Rough figures, taken from calculations and perturbed at random.

Approximate r²SCAN | Sn in place of Al or Ga at the interface of AlAs on GaAs(001) (0.78×10¹⁴ per cm²) | segregation energy from bulk AlAs | 0.04 eV
For reference, the approximate r²SCAN segregation energy from bulk In₀.₅Al₀.₅As for a substitutional B impurity (Al or In site) at the In₀.₅Al₀.₅As/InP(001) interface (0.72×10¹⁴ per cm²) is about -0.36 eV.
Density functional theory with approximate r²SCAN puts the segregation energy from bulk GaAs for an interstitial fluorine impurity at the film-substrate interface of GaAs on Ge(110) (1.46×10¹⁴ per cm²) at -0.16 eV.
If approximate HSE06 is used for the In₀.₅Al₀.₅P/In₀.₅Ga₀.₅P(001) heterojunction with an interfacial Cu interstitial (1.55×10¹⁴ per cm²), the resulting segregation energy from bulk In₀.₅Ga₀.₅P is about -0.09 eV.
The solute segregation energy ΔE_seg referenced to a bulk-like site in Si for Si₀.₅Ge₀.₅ on (001) Si with Be substitution for either Ge or Si at the interface (0.84×10¹⁴ per cm²) (remark: the alloy is an ordered stand-in), according to approximate r²SCAN, is -0.63 eV.
